formula; space group; case; functional; lattice thermal conductivity κ_l in the c direction [W m-1 K-1]
CdAg2SiTe3S; Cm; temp. 300 K; ML-r2SCAN+rVV10; 0.53
LaPdB2O6; Imm2; at 300 K; ML-DFT-r2SCAN; 3.48
Ca2Sr2CO6; P-1; temp. 300 K; ML-DFT-r2SCAN; 1.99
K8Cs3SbTe4; I4/m; temp. 300 K; ML-r2SCAN+rVV10; 0.54